Estimated by a model fitted to DFT

## Fm-3m PrH2(110) on P-62m Pd2Si(10-10)
ML-estimated r2SCAN+rVV10 results
work of separation per unit area: 2.31 J/m^2

## Fd-3m TiW(100) [bcc (100)] on Fm-3m ScS(100)
ML-estimated r2SCAN+rVV10 results
work of separation per unit area: 1.99 J/m^2

## P6/mmm MgB2(10-11) on P42/mnm GeO2(101)
ML-estimated r2SCAN+rVV10 results
remark: this method failed a lab check: work of separation
work of separation per unit area: 2.76 J/m^2

## Pm-3m LuMg(100) on Pm-3m MgPd(100)
ML-estimated r2SCAN+rVV10 results
work of separation per unit area: 3.74 J/m^2

## LiO(10$\bar{1}$2) (P6$_{3}$/mmc)/AlP(110) (F$\bar{4}$3m) stack
ML-estimated r2SCAN+rVV10 results
work of separation per unit area: 2.68 J/m^2

## NiB(010) (Cmcm)/PdGa(100) (P2$_{1}$3) stack
ML-estimated r2SCAN+rVV10 results
work of separation per unit area: 2.47 J/m^2

## ZrN(001)/Ce(001) interface
ML-estimated r2SCAN+rVV10 results
remark: this method has passed no lab check, and failed one on pairs that react
interface separation energy: 2.47 J/m^2

## R3m GeTe(11-20) on R-3m KTbS2(10-14)
ML-estimated r2SCAN+rVV10 results
work of separation per unit area: 0.43 J/m^2